# Neural-network predictions for materials that may not exist (not first-principles results)

Calculations on Zr4IrPt (C2/c, no. 15) with ML-r²SCAN yield a rms Fermi velocity of 2.23 ×10⁵ m/s. With ML-r²SCAN, we obtain for Ti2Ni3Ga5 (Cmc21, no. 36) a rms Fermi velocity of 3.31 ×10⁵ m/s.